Surrogate-model predictions

Within ML-hybrid DFT (HSE06), substitutional titanium on the aluminum site next to substitutional selenium on the nitrogen site in w-AlN (remark: shallow levels aren't counted) is found to have a (+1/+2) thermodynamic transition level above the valence band edge of 2.66 eV.
Within ML-hybrid DFT (HSE06), Ge on Al's site next to interstitial Be in α-Al2O3 (R-3c) (remark: shallow levels aren't counted) is found to have a (+1/+3) thermodynamic transition level above the valence band edge of 4.03 eV.